{"compound": "Bi2 S3", "space_group": "C2/m", "method": "ML-r2SCAN+rVV10", "vibrational free energy at 1000 K [meV/atom]": -449}
{"compound": "Mg3 Mn5 O30 Pb4 Sr2 Ti6", "space_group": "P-1", "method": "ML-r2SCAN+U", "vibrational free energy at 1000 K [meV/atom]": -235}
{"compound": "Ca8 O9 Ra1 Ta1", "space_group": "P-6m2", "method": "ML-r²SCAN", "vibrational free energy at 1000 K [meV/atom]": -271}
{"compound": "Al6 Ba1 S12 Sr2", "space_group": "P-1", "method": "ML-r²SCAN", "vibrational free energy at 1000 K [meV/atom]": -323}
{"compound": "Si1 Zr3", "space_group": "I-4", "method": "ML-r²SCAN", "vibrational free energy at 1000 K [meV/atom]": -368}
{"compound": "Ga2 Hf2 N1", "space_group": "P1", "method": "ML-r²SCAN", "vibrational free energy at 1000 K [meV/atom]": -357}
{"compound": "Ir6 O21 Ru1 Sr6", "space_group": "Cc", "method": "ML-r²SCAN", "vibrational free energy at 1000 K [meV/atom]": -249}
{"compound": "MgCr2FeSi2O9", "space_group": "C2", "method": "ML-r2SCAN+U", "vibrational free energy at 1000 K [meV/atom]": -145}
{"compound": "As1 S3 Y1", "space_group": "P2_1/m", "method": "ML-r2SCAN+rVV10", "vibrational free energy at 1000 K [meV/atom]": -359}
{"compound": "O3 Sc1 Si1", "space_group": "P-31m", "method": "ML-r2SCAN+rVV10", "vibrational free energy at 1000 K [meV/atom]": -137}
{"compound": "Cd2 In1 Li1 S4", "space_group": "I-42m", "method": "ML-r²SCAN", "vibrational free energy at 1000 K [meV/atom]": -375}
{"compound": "Mo1 N5 Nb1 Sr2", "space_group": "Cmc2_1", "method": "ML-r²SCAN", "vibrational free energy at 1000 K [meV/atom]": -236}
{"compound": "Cu6 Ga1 Sn1", "space_group": "P4_2/mnm", "method": "ML-r²SCAN", "vibrational free energy at 1000 K [meV/atom]": -424}
{"compound": "Ga1 Nb3", "space_group": "I-4", "method": "ML-r²SCAN", "vibrational free energy at 1000 K [meV/atom]": -383}
{"compound": "Zn4Co2Sn3O12", "space_group": "P-1", "method": "ML-r²SCAN", "vibrational free energy at 1000 K [meV/atom]": -226}
{"compound": "Ba2 O6 Sr1 Te1", "space_group": "P-1", "method": "ML-r²SCAN", "vibrational free energy at 1000 K [meV/atom]": -295}